Estimated by a model fitted to DFT

Compound  Space group  System  Theory  Migration barrier [eV]
In2O3  Ia-3  Cl migration by the interstitial mechanism, bixbyite, charge +3  ML-DFT-r2SCAN  1.65